{"formula": "monoclinic HoUPb2Br3Cl8", "sg": "No. 12", "xc": "ML-vdW-DF3-opt2", "formation enthalpy [eV per atom]": -1.6}
{"formula": "Te in Cu at 550 K", "xc": "ML-DFT-r2SCAN", "free energy of grain boundary segregation [eV]": -0.9}
{"formula": "K0.5Ag0.5NbO3/Ba0.5Sr0.5Sn0.75Ge0.25O3 heterojunction, pseudomorphic on La0.5Y0.5ScO3(001)", "xc": "an ML model of a dielectric-dependent hybrid + spin-orbit coupling", "remark": "this method failed a lab check", "band offset CBM(Ba0.5Sr0.5Sn0.75Ge0.25O3) − CBM(K0.5Ag0.5NbO3) [eV]": 0.0}
{"formula": "monoclinic C12H10N2S2", "sg": "No. 4", "xc": "ML-DFT-HSE06", "high-frequency dielectric constant": 3.2}
{"formula": "rhombohedral Zn8(SO)(O2)7", "sg": "No. 146", "xc": "ML-DFT-r2SCAN", "average linear thermal expansion coefficient at 300 K [ppm/°C]": 9}
{"formula": "Sr(111) on top of Al-terminated LiAlO2(101)", "xc": "ML-r2SCAN+rVV10", "remark": "this method failed a lab check", "work of separation (WoS) [J/m²]": 1.7}
{"formula": "Fm-3m Xe(100) on I4/mcm TlInSe2(110)", "xc": "ML-r2SCAN+rVV10", "remark": "this method failed a lab check", "work of interfacial separation [J/m²]": 0.1}
{"formula": "Mg4Sn2AsPd6Rh2", "sg": "P4/mmm", "xc": "ML-DFT-r2SCAN", "room-temperature resistivity [μΩ-cm]": 20}
{"formula": "SiGe (43.75% Ge)/MgSSe (31.25% Se) heterojunction, pseudomorphic on Al0.9375Ga0.0625As(110)", "xc": "ML-HSE06 + spin-orbit coupling", "remark": "this method failed a lab check", "band offset CBM(MgS0.6875Se0.3125) − CBM(Si0.5625Ge0.4375) [eV]": 0.5}
{"formula": "Sr3Ga2WO9", "sg": "P-3m1", "xc": "ML-DFT-HSE06", "estimated bandgap energy [eV]": 4.0}
{"formula": "a-Ge0.54As0.28Nb0.18", "xc": "ML-r2SCAN+rVV10", "remark": "a learned potential made the glass", "density (d) [g/cm^3]": 5.8}
{"formula": "monoclinic CaTi2O5", "sg": "No. 12", "xc": "ML-DFT-r2SCAN", "effective mass of holes [mₑ]": 3}
{"formula": "rhombohedral BaLa4Zn2", "sg": "No. 166", "xc": "ML-DFT-r2SCAN", "plasma frequency [eV]": 2.3}
{"formula": "Ti2Ga deposited on CdSe(0001)", "xc": "ML-DFT-r2SCAN", "energy per unit interface area [J/m²]": -0.1}
{"formula": "cubic Sc2TiMn", "sg": "No. 225", "xc": "ML-DFT-r2SCAN", "estimated bandgap energy [eV]": 0.0}
{"formula": "monoclinic HfZr2Ti3Sb6", "sg": "No. 12", "xc": "ML-DFT-r2SCAN", "formation enthalpy [eV per atom]": -0.6}
{"formula": "a-Hf0.46Mg0.25Al0.21Ga0.08O1.6", "xc": "ML-DFT-r2SCAN", "remark": "a learned potential made the glass", "low-frequency dielectric constant": 15}
{"formula": "tetragonal Ca2Si7O16", "sg": "No. 117", "case": "migration of the Ca vacancy, ion charge: 2, path: the easiest", "xc": "ML-HSE06 on a learned potential's paths", "Em [eV]": 1.7}
{"formula": "orthorhombic Ti5Sn3Ru2Rh", "sg": "No. 65", "xc": "ML-r2SCAN+D4", "formation enthalpy [eV per atom]": -0.5}
{"formula": "tetragonal Hf2Sb2F(1 0 2) surface", "sg": "No. 115", "xc": "ML-DFT-r2SCAN", "electron work function [eV]": 4.1}
{"formula": "P-43n Ag3PO4(110) on Fd-3m ZnGa2O4(110)", "xc": "ML-r2SCAN+rVV10 with HSE06 band edges", "band offset VBM(Ag3PO4) − VBM(ZnGa2O4) [eV]": 1.5}
{"formula": "tetragonal SrCu2O2", "sg": "No. 141", "case": "neutral Cu vacancy, Cu-rich limit", "xc": "ML-DFT-r2SCAN", "E_form [eV]": 1.0}
{"formula": "Zn2AuSbO6", "sg": "P2/m", "xc": "ML-r2SCAN+rVV10", "effective mass of holes [mₑ]": 2.2}
{"formula": "KMnTc2O8", "sg": "P-3m1", "xc": "ML-DFT-r2SCAN", "estimated bandgap energy [eV]": 0.0}
{"formula": "a-Te75Sb17Si4Se4", "xc": "ML-r2SCAN with HSE06's shift", "remark": "a learned potential made the glass; this method failed a lab check", "estimated Tauc band gap [eV]": 0.6}
{"formula": "trigonal SrMg2Sb2(10-10) surface", "sg": "No. 164", "case": "from the bulk band edges", "xc": "ML-r2SCAN+rVV10", "ionization potential [eV]": 3.2}
{"formula": "body-centered cubic Na(110)/orthorhombic Sb2Se3(100) interface", "xc": "ML-r2SCAN+rVV10", "remark": "this method failed a lab check", "work of interfacial separation [J/m²]": 1.0}
{"formula": "monoclinic K3SbO4", "sg": "No. 13", "case": "Tl replacing K", "xc": "an ML model of the study of a defect (r2SCAN, against HSE06's band edges, with one trapped carrier's self-interaction removed)", "remark": "further charges may be stable", "formation energy of the defect with the Fermi level at mid-gap, under growth conditions that favour it [eV]": 0.2}
{"formula": "cubic Cs8Rb12H10Cl5F5", "sg": "No. 202", "xc": "ML-r2SCAN+rVV10", "formation enthalpy [eV per atom]": -1.5}
{"formula": "cubic Sc2MoRuO8", "sg": "No. 215", "xc": "ML-DFT-HSE06", "estimated bandgap energy [eV]": 1.7}
{"formula": "In0.75Ga0.25As/In0.5625Ga0.4375P on GaSb(001)", "xc": "ML-HSE06 + spin-orbit coupling", "remark": "this method failed a lab check", "band offset VBM(In0.75Ga0.25As) − VBM(In0.5625Ga0.4375P) [eV]": 0.1}
{"formula": "cubic MgSe(100)/1:2 ordered perovskite Ba3MgNb2O9(01-11) interface, coincidence cell 3", "xc": "ML-r2SCAN+rVV10", "remark": "this method failed a lab check", "work of interfacial separation [J/m²]": 1.2}